ML-r2SCAN meta-GGA gives hexagonal AlSi3 [P63/mmc, hexagonal] (remark: without LO-TO splitting) an ω_max(Γ) of 439 cm⁻¹.
ML-r2SCAN+rVV10 predicts that CsIn7Ag2Sb4Te6 [P-4m2] (remark: without LO-TO splitting) has an ω_max(Γ) of 193 cm⁻¹.
ML-r2SCAN meta-GGA gives tetragonal SrRuN4 [I41/amd, tetragonal] (remark: without LO-TO splitting) an ω_max(Γ) of 1739 cm⁻¹.
ML-r2SCAN meta-GGA gives NaClO3 [Pnma] (remark: without LO-TO splitting) an ω_max(Γ) of 1010 cm⁻¹.
ML-r2SCAN meta-GGA gives orthorhombic Ca2MgPt2 [Immm, orthorhombic] (remark: without LO-TO splitting) an ω_max(Γ) of 280 cm⁻¹.
ML-r2SCAN meta-GGA gives Al3ZnSiN5 [P2221] (remark: without LO-TO splitting) an ω_max(Γ) of 909 cm⁻¹.
ML-r2SCAN meta-GGA gives tetragonal AgMg2BiS4 [I-42m, tetragonal] (remark: without LO-TO splitting) an ω_max(Γ) of 333 cm⁻¹.
ML-r2SCAN+U predicts that tetragonal Ca2YMoO6 [P4/nnc, tetragonal] (remark: without LO-TO splitting) has an ω_max(Γ) of 792 cm⁻¹.
ML-r2SCAN meta-GGA predicts that orthorhombic Mn2SiS4 [Pnma, orthorhombic] (remark: without LO-TO splitting) has an ω_max(Γ) of 541 cm⁻¹.
ML-r2SCAN+rVV10 gives triclinic MnGa2Se3S [P1, triclinic] (remark: without LO-TO splitting) an ω_max(Γ) of 324 cm⁻¹.
ML-r2SCAN meta-GGA gives monoclinic TlBi2B4O10 [Cc, monoclinic] (remark: without LO-TO splitting) an ω_max(Γ) of 1381 cm⁻¹.
ML-r2SCAN+U gives Ba15Mg5Co12O32 [P1] (remark: without LO-TO splitting) an ω_max(Γ) of 700 cm⁻¹.
ML-r2SCAN+rVV10 gives tetragonal Pb5Ti6GeO18 [P4mm, tetragonal] (remark: without LO-TO splitting) an ω_max(Γ) of 854 cm⁻¹.
ML-r2SCAN meta-GGA gives monoclinic Sr3MgGe2O8 [C2/c, monoclinic] (remark: without LO-TO splitting) an ω_max(Γ) of 851 cm⁻¹.
ML-r2SCAN meta-GGA predicts that monoclinic Li7BiSe2 [C2/m, monoclinic] (remark: without LO-TO splitting) has an ω_max(Γ) of 420 cm⁻¹.
ML-HSE06 hybrid DFT predicts that tetragonal BaPb2Al2N4 [P4/m, tetragonal] (remark: without LO-TO splitting) has an ω_max(Γ) of 794 cm⁻¹.
ML-HSE06 hybrid DFT predicts that monoclinic Ca2YGa3HfGe2O14 [C2, monoclinic] (remark: without LO-TO splitting) has an ω_max(Γ) of 841 cm⁻¹.
ML-r2SCAN+rVV10 gives orthorhombic CuC6N2H4SI [Ima2, orthorhombic] (remark: without LO-TO splitting) an ω_max(Γ) of 3236 cm⁻¹.
ML-r2SCAN meta-GGA gives orthorhombic Mg3TeSe2 [Pnma, orthorhombic] (remark: without LO-TO splitting) an ω_max(Γ) of 323 cm⁻¹.
ML-r2SCAN meta-GGA gives rhombohedral CuAsSe2 [R-3m, rhombohedral] (remark: without LO-TO splitting) an ω_max(Γ) of 212 cm⁻¹.
ML-r2SCAN+rVV10 predicts that CaLaAsS [R3m] (remark: without LO-TO splitting) has an ω_max(Γ) of 237 cm⁻¹.
ML-r2SCAN meta-GGA gives monoclinic NaCaAlF6·H2O [C2/c, monoclinic] (remark: without LO-TO splitting) an ω_max(Γ) of 3410 cm⁻¹.
ML-r2SCANh gives monoclinic GeI2Cl [C2, monoclinic] (remark: without LO-TO splitting) an ω_max(Γ) of 330 cm⁻¹.
ML-r2SCAN meta-GGA gives tetragonal SrPdGa6 [P4/mmm, tetragonal] (remark: without LO-TO splitting) an ω_max(Γ) of 231 cm⁻¹.